Surrogate-model predictions for possibly hypothetical materials (not simulated directly)

Bi (R-3m, #166), dilute solid solution of germanium; ML-r²SCAN+rVV10; solution energy relative to the elemental solute 0.67 eV
Fe (Pm-3n, #223), dilute solid solution of silicon; ML-r2SCAN; solution energy relative to the elemental solute -0.96 eV
Ni (P6/mmm), dilute Si solute; ML-r2SCAN; solution energy relative to the elemental solute -1.47 eV
fcc Rh, dilute solid solution of aluminum; ML-r2SCAN; solution energy relative to the elemental solute -2.01 eV